Machine-learning estimates, not calculations

Within ML-estimated r²SCAN+rVV10, TiN (100) [Fm-3m]/XeF3 (11-1) [P21/c] (remark: this method failed a lab check: work of separation) is found to have an ideal work of separation of 5.2 J/m². Within ML-estimated r²SCAN+rVV10, CuAu (101) bonded to NaCl (110) (remark: this method failed a lab check: a work of adhesion's change between two substrates) is found to have an ideal work of separation of 0.5 J/m². R-3m B6As(10-11) on Pn-3m Cu2O(110) was studied in ML-estimated r²SCAN+rVV10, where its ideal work of separation equals 1.6 J/m². I41/amd NbBO4(100) on P-62m NaO(0001) was studied in ML-estimated r²SCAN+rVV10, where its ideal work of separation equals 1.1 J/m². NbGa3 (001) [I4/mmm]/Cd2GeAs4 (001) [Pnma] was studied in ML-estimated r²SCAN+rVV10 (remark: this method failed a lab check: work of separation), where its ideal work of separation equals 1.5 J/m². V3Sb (110) [Pm-3n]/Cu3NbSe4 (110) [P-43m] was studied in ML-estimated r²SCAN+rVV10 (remark: this method failed a lab check: work of separation), where its ideal work of separation equals 3 J/m². La (100) [Fm-3m]/GeO2 (01-11) [P3121] was studied in ML-estimated r²SCAN+rVV10 (remark: this method failed a lab check: work of separation), where its ideal work of separation equals 3.9 J/m². Within ML-estimated r²SCAN+rVV10, P-62m TaN(10-10) on Pnma HfSi(210) is found to have an ideal work of separation of 3.4 J/m². LaSn3 (100) [Pm-3m]/CaWO4 (001) [I41/a] was studied in ML-estimated r²SCAN+rVV10 (remark: this method failed a lab check: work of separation), where its ideal work of separation equals 0.8 J/m². Ir (001) bonded to TaN-terminated ε-TaN-structured TaN (0001) was studied in ML-estimated r²SCAN+rVV10 (remark: this method has passed no lab check, and failed one on pairs that react), where its ideal work of separation equals 3.2 J/m². SnWO4 (010) [Pnna]/MoSe2 (0001) [P63/mmc] was studied in ML-estimated r²SCAN+rVV10, where its ideal work of separation equals 0.2 J/m². Within ML-estimated r²SCAN+rVV10, LaNi2 (111) [Fd-3m]/GaS (0001) [P63/mmc] (remark: this method failed a lab check: work of separation) is found to have an ideal work of separation of 0.9 J/m².